Estimated by a model fitted to DFT

Crystal	Symmetry	Case	Method	Complex binding energy for Sc_{Hf}⁻ + Si_{Hf}⁰ ⇌ (Sc_{Hf}–Si_{Hf})⁻ (positive means attraction) [eV]
polar orthorhombic hafnium oxide	Pca2₁	Sc–Si complex (Sc_{Hf}–Si_{Hf})	ML-HSE	0.19